Machine-learning estimates, not calculations

Q: What does surrogate hybrid DFT (HSE06) give for Be on Hf's site next to Lu on Hf's site in monoclinic HfO2 (P21/c) (remark: shallow levels aren't counted)?
A: The (+1/0) thermodynamic transition level above the valence band edge is 0.61 eV.